# ML estimates for possibly hypothetical materials

compound & space group & system & theory & remark & result \\
\hline
Zr2Ca5 & P4/mbm, #127 & - & ML-DFT (r2SCAN) & - & interband ε2 (0.5 eV) 63 \\
SrMoN3 & P1, #1 & H interstitial (H(i)) & ML-r²SCAN with HSE06 band edges & further charges may be stable & transition level below conduction band (+1/0) 0.22 eV \\